Crystal; Space group; Method; Birefringence
KFe3(WO4)2(OH)6; No. 166; ML-r2SCAN+U and HSE06; 0.085
octalithium plumbate; No. 148; ML-HSE06; 0.042
BaSnS2; No. 6; ML-r2SCAN; 0.520
Hf2TeAs2O9; No. 149; ML-r2SCAN+rVV10 and HSE06; 0.139